Estimated by a model fitted to DFT

ZnS in F-43m, Ta migration by the interstitial mechanism, zinc-blende, charge +1; ML-estimated DFT-r2SCAN; migration barrier: 1.19 eV
fluorite-type calcium fluoride, V_F-mediated S_F diffusion, q=-2; surrogate DFT-r2SCAN; migration barrier: 2.98 eV
θ-alumina, V_O-mediated C_O diffusion, q=+2; surrogate DFT-r2SCAN; migration barrier: 2.74 eV
SiC in F-43m, Lu migration by the interstitial mechanism, 3C, charge +3; ML-DFT-r2SCAN; migration barrier: 2.76 eV
wurtzite beryllium oxide, diffusion of interstitial S, q=+2; estimated DFT-r2SCAN; migration barrier: 1.86 eV
WS2 in P63/mmc, As migration by the interstitial mechanism, bulk 2H, charge -1; ML-estimated DFT-r2SCAN; migration barrier: 0.9 eV
α-quartz silica, V_O-mediated I_O diffusion, q=+1; estimated DFT-r2SCAN; migration barrier: 4.63 eV
diamond-cubic carbon, diffusion of interstitial Cu, q=+2; ML-DFT-HSE06; migration barrier: 1.61 eV
zincblende boron arsenide, diffusion of interstitial vanadium, q=+3; surrogate DFT-r2SCAN; migration barrier: 2.33 eV
AlN in P63mc, Ba migration by the vacancy mechanism, wurtzite, on Al's site, paired with a vacancy of Al, charge -4; ML-predicted DFT-HSE06; migration barrier: 3.05 eV
GeO2 in P3121, Nb migration by the interstitial mechanism, α-quartz, charge +5; ML-predicted DFT-r2SCAN; migration barrier: 1.35 eV
iridium (Ir), V_Ir-mediated Sc_Ir diffusion; ML-DFT-r2SCAN; migration barrier: 2.47 eV